a-C0.86H0.14 (2.209 g/cc) | ML-r²SCAN+rVV10 (remark: a learned potential made the glass) | Young's modulus: 255 GPa